Surrogate-model predictions

Formula & Space group & System & Theory & Result \\
\hline
monoclinic HfO2 & - & nitrogen atom at an interstitial site next to a nitrogen atom at an interstitial site & ML-HSE06 & binding energy (attraction positive) for N_i(+1) + N_i(+1) → N_i–N_i(+2) 1.54 eV \\
monoclinic Ga2O3 & - & C in place of one O atom paired with Ge in place of one Ga atom & ML-HSE06 & binding energy (positive if they attract) (C_O(-1) + Ge_Ga(+1) → C_O–Ge_Ga(0)) 0.9 eV \\
germanium & - & nearest-neighbor pair of a Ni_i interstitial and a Cu interstitial & ML-estimated HSE06 & binding energy with pair and constituents neutral 0.11 eV \\
α-Al2O3 & - & P_O substitution paired with a Li atom at an interstitial site & ML-predicted HSE06 & charge-conserving binding energy for P_O(-1) + Li_i(+1) → P_O–Li_i(0) 0.86 eV \\
3C-SiC & - & nearest-neighbor pair of boron in place of one carbon atom and gold in place of one silicon atom & ML-predicted HSE06 & energy lowering upon pairing, Au_Si(0) + B_C(0) → Au_Si–B_C(0) 1.76 eV \\
monoclinic ZrO2 & P21/c & Ga on Zr's site next to interstitial Fe & surrogate HSE06 & fixed-charge binding energy (q = -1) 0.53 eV \\
diamond cubic Si & Fd-3m & interstitial Cr next to interstitial Na & surrogate HSE06 & pair binding energy for a Fermi level at the valence band's top -0.18 eV \\
α-quartz SiO2 & - & nearest-neighbor pair of substitutional Hf on the Si sublattice and substitutional Ca on the Si sublattice & surrogate HSE06 & pair binding energy (Ca_Si(-2) + Hf_Si(0) → Ca_Si–Hf_Si(-2)) 0 eV \\
wurtzite ZnO & P63mc & substitutional B on the Zn sublattice next to Mg substituting for Zn & estimated HSE06 & binding energy, neutral complex from neutral partners 0.04 eV \\
cubic Sc2O3 & - & substitutional Mg on the Sc site paired with C substituting for Sc at nearest-neighbour distance & ML-estimated HSE06 & Fermi-level-dependent binding energy at mid-gap 0.61 eV \\
β-Si3N4 & - & complex of As on the N site and Sn at a Si site & ML-estimated HSE06 & binding energy (attraction positive) for As_N(0) + Sn_Si(-2) → As_N–Sn_Si(-2) 0.68 eV \\
ZnTe & F-43m & nearest-neighbor pair of a gallium atom occupying a tellurium site and a C_Zn substitution & surrogate HSE06 & binding energy of the pair in charge state +1 1.5 eV \\
zinc-blende InP & - & one Si atom in place of a host In atom paired with Re on the In sublattice at nearest-neighbour distance & estimated HSE06 & binding energy for Re_In(0) + Si_In(+1) → Re_In–Si_In(+1) 0 eV \\
wurtzite GaN & P63mc & Ti_Ga substitutional defect paired with substitutional Fe on the Ga site at nearest-neighbour distance & ML-predicted HSE06 & stabilization energy of the pair in Fe_Ga(-1) + Ti_Ga(+1) → Fe_Ga–Ti_Ga(0) 0.71 eV \\
CaF2 & Fm-3m & Sc on Ca's site next to Sc on Ca's site & ML-estimated HSE06 & binding energy (positive if they attract) (Sc_Ca(0) + Sc_Ca(0) → Sc_Ca–Sc_Ca(0)) 0.84 eV \\
wurtzite AlN & - & In atom occupying an Al site beside C at a N site & ML-predicted HSE06 & binding energy of the +5 complex 0.85 eV \\